Values estimated by a neural network (not first-principles results)

Q: What does ML-HSE06 give for B2Br3Ce6S2Se in Cmcm?
A: The estimated E_g is 0.00 eV.

Q: What does ML-HSE06+D3 give for Te6ThZr in Pm?
A: The estimated E_g is 0.20 eV.

Q: What does ML-HSE06 give for AuGa4NiRu2 in P-6m2?
A: The estimated E_g is 0.00 eV.

Task: estimate the ML-HSE06 result for InZr6Cl4 in Cmcm.
Answer: estimated E_g 0.00 eV

Task: estimate the ML-DD-RSH-CAM with spin-orbit coupling result for Ca2AgRhW4O17 in P21.
Answer: estimated E_g 2.50 eV

Q: What does ML-HSE06 give for RhSbTe2S in Pnma?
A: The estimated E_g is 0.45 eV.

Q: What does ML-HSE06 give for Cs4K3Rb2In3Sb6 in P-1?
A: The estimated E_g is 1.25 eV.

Q: What does ML-HSE06+D3 give for GaKSTe in P21/c?
A: The estimated E_g is 2.89 eV.

Task: estimate the ML-HSE06 result for Al3Cu9In2K6Rb2Te16 in C222.
Answer: estimated E_g 1.46 eV

Task: estimate the ML-HSEsol result for Ag16GaSc8Te32Y7 in P1.
Answer: estimated E_g 1.17 eV

Task: estimate the ML-HSE06 result for Co2Cr4Ir17W3 in Ama2.
Answer: estimated E_g 0.00 eV

Q: What does ML-HSE06+D3 give for Mo3O2 in P-1?
A: The estimated E_g is 0.00 eV.

Task: estimate the ML-HSE06 result for AgCu2S4Sb in I-42m.
Answer: estimated E_g 0.72 eV

Task: estimate the ML-HSE06 result for F6Mg2Sr in I4/mmm.
Answer: estimated E_g 9.18 eV

Task: estimate the ML-HSE06 result for CF7OTa in Cm.
Answer: estimated E_g 7.62 eV

Task: estimate the ML-HSE06 result for magnesium bromide in P21/c.
Answer: estimated E_g 5.29 eV

Q: What does ML-HSE06 give for F8Gd6O5 in C222?
A: The estimated E_g is 6.41 eV.

Q: What does ML-evGW0 give for K3Se4V in P-1?
A: The estimated E_g is 2.89 eV.

Task: estimate the ML-GW (G0W0@r2SCAN) result for K2MnRh2S6 in C2/m.
Answer: estimated E_g 1.51 eV

Task: estimate the ML-HSE06 result for Al2SbAs in Pna21.
Answer: estimated E_g 1.97 eV

Task: estimate the ML-G0W0 with spin-orbit coupling result for In2AlP3 in Imm2.
Answer: estimated E_g 2.26 eV

Q: What does ML-HSE06 give for TlAgTi2V2O10 in Pna21?
A: The estimated E_g is 3.45 eV.

Task: estimate the ML-HSE06 result for thallium pentasulfide in P212121.
Answer: estimated E_g 2.20 eV

Task: estimate the ML-HSE06 result for CuK11O12Sc3 in Fm-3m.
Answer: estimated E_g 1.06 eV

Q: What does ML-HSE06 give for Cs3NpSe6Sr2 in C2/m?
A: The estimated E_g is 1.38 eV.

Task: estimate the ML-HSE06 result for RuH2I6 in C2/c.
Answer: estimated E_g 0.99 eV

Task: estimate the ML-HSE06 result for Cs2FeI6Sc in Fm-3m.
Answer: estimated E_g 1.80 eV

Q: What does ML-HSE06 give for BaLi2S2 in P-3m1?
A: The estimated E_g is 3.66 eV.

Q: What does ML-HSE06 give for SrLaZnSbO6 in Pc?
A: The estimated E_g is 4.44 eV.

Task: estimate the ML-HSE06 result for As2Be3H2O11Pt in P2/c.
Answer: estimated E_g 3.95 eV

Q: What does ML-HSE06 give for BiO8RuSc2 in Cmmm?
A: The estimated E_g is 1.66 eV.

Task: estimate the ML-HSE06 result for Fe2O10SnTeZn3 in P3m1.
Answer: estimated E_g 2.09 eV